Machine-learning estimates for possibly hypothetical materials.

ML-r2SCAN meta-GGA run on monoclinic Cu2Ge2O5 (space group Cc, #9), (110) facet finished: ionization potential = 5.62 eV
ML-r2SCAN meta-GGA run on rhombohedral HgMgTe2 (space group R-3m, #166), (01-12) facet finished: ionization potential = 5.53 eV
ML-r2SCAN meta-GGA run on orthorhombic B3Fe3NaO8 (space group Pna21, #33), (100) facet finished: ionization potential = 3.50 eV
ML-r2SCAN meta-GGA run on Sr4Ga4Ge4H3Cl (space group P3m1), (11-20) surface finished: ionization potential = 3.92 eV
ML-r2SCAN+rVV10 run on monoclinic C6F6 (space group P21/c, #14), (101) facet finished: ionization potential = 7.74 eV
ML-r2SCAN+rVV10 run on LaIn3I6 (space group P21/c), (001) surface finished: ionization potential = 5.83 eV
ML-r2SCAN+rVV10 run on trigonal I6MnZr (space group P-31c, #163), (0001) facet finished: ionization potential = 6.18 eV
ML-r2SCAN meta-GGA run on monoclinic GaKS2 (space group C2/c, #15), (201) facet finished: ionization potential = 5.29 eV
ML-r2SCAN meta-GGA run on monoclinic CaCoGdNbO6 (space group Pc, #7), (010) facet finished: ionization potential = 5.09 eV
ML-r2SCAN meta-GGA run on tetragonal NbNd2O8ReSr (space group P42/n, #86), (102) facet (remark: 4f levels left out) finished: ionization potential = 3.56 eV
ML-r2SCAN meta-GGA run on Cs2BeZnTe2S3 (space group P-1), (011) surface finished: ionization potential = 4.18 eV
ML-r2SCAN+U run on triclinic As2MnO8SrZn (space group P-1, #2), (01-1) facet finished: ionization potential = 6.13 eV
ML-r2SCAN+rVV10 run on hexagonal AlAs (space group P63mc, #186), (11-20) facet finished: ionization potential = 5.67 eV
ML-r2SCAN+rVV10 run on Na2ZrCl6 (space group P42/mnm), (211) surface finished: ionization potential = 7.70 eV
ML-r2SCAN meta-GGA run on Li6VO5Cl (space group F-43m), (110) surface finished: ionization potential = 6.27 eV
ML-r2SCAN+rVV10 run on orthorhombic BaO4Sm2 (space group Pnma, #62), (121) facet (remark: 4f levels left out) finished: ionization potential = 4.58 eV
ML-r2SCAN meta-GGA run on Sr7BTeNO9 (space group Imm2), (010) surface finished: ionization potential = 3.14 eV
ML-r2SCAN meta-GGA run on monoclinic CdGaInN4Sn (space group Pc, #7), (010) facet finished: ionization potential = 5.28 eV
ML-r2SCAN meta-GGA run on KRuO4 (space group P21/c), (11-1) surface finished: ionization potential = 5.55 eV
ML-r2SCAN meta-GGA run on tetragonal LiS4VZn2 (space group P-42m, #111), (100) facet finished: ionization potential = 4.98 eV
ML-r2SCAN+rVV10 run on rhombohedral O2RbTb (space group R-3m, #166), (0001) facet (remark: 4f levels left out) finished: ionization potential = 1.80 eV
ML-r2SCAN meta-GGA run on Cr18OsRe2O36 (space group P-3), (0001) surface finished: ionization potential = 4.89 eV
ML-r2SCAN+rVV10 run on monoclinic GeHgRb2SSeTe2 (space group C2, #5), (100) facet finished: ionization potential = 5.28 eV
ML-r2SCAN meta-GGA run on triclinic C12H18O2S (space group P-1, #2), (001) facet finished: ionization potential = 4.88 eV
ML-r2SCAN+U run on monoclinic Cu2O2Pb (space group C2/c, #15), (11-2) facet finished: ionization potential = 4.63 eV
ML-r2SCAN meta-GGA run on orthorhombic Nb2O6Sr (space group Pbcn, #60), (010) facet finished: ionization potential = 7.37 eV
ML-r2SCAN meta-GGA run on triclinic As2O7Sr10 (space group P-1, #2), (10-1) facet finished: ionization potential = 2.18 eV
ML-r2SCAN meta-GGA run on rhombohedral Ca3O6Tc (space group R-3, #148), (11-20) facet finished: ionization potential = 3.56 eV
ML-r2SCAN meta-GGA run on rhombohedral GeN6Ti2W (space group R3, #146), (10-14) facet finished: ionization potential = 5.94 eV
ML-r2SCAN+rVV10 run on monoclinic AgAlCdSe3 (space group Cm, #8), (111) facet finished: ionization potential = 5.77 eV
ML-r2SCAN meta-GGA run on tetragonal Cl2Hg2S2SiZn2 (space group I-4m2, #119), (001) facet finished: ionization potential = 5.65 eV
ML-r2SCAN meta-GGA run on rhombohedral Cd4O5Zn (space group R3m, #160), (10-11) facet finished: ionization potential = 5.67 eV